Machine-learning estimates, not calculations

- β-Si3N4, Ga on Si's site next to interstitial O: estimated HSE06 (remark: shallow levels aren't counted) +1/0 ionization level above the VBM 0.22 eV
- monoclinic hafnium oxide (P2<sub>1</sub>/c, monoclinic), Zr at the Hf position paired with an interstitial vanadium atom: ML-estimated HSE06 hybrid DFT (remark: shallow levels aren't counted) E(−/2−) - E<sub>VBM</sub> 5.45 eV
- diamond cubic Si, Zn_Si substitutional defect as a nearest neighbour of one K atom in an interstitial position: estimated HSE06 (remark: shallow levels aren't counted) thermodynamic +1/0 level above the valence band 0.04 eV
- theta-Al2O3 (C2/m), Cl on the O site paired with Y at an Al site: estimated HSE06 (remark: shallow levels aren't counted) transition level above valence band (+2/+1) 0.08 eV
- wurtzite AlN (P63mc), nearest-neighbor pair of substitutional W on the Al sublattice and Cd in place of one Al atom: ML-HSE06 (remark: shallow levels aren't counted) transition level above valence band (-1/-2) 5.38 eV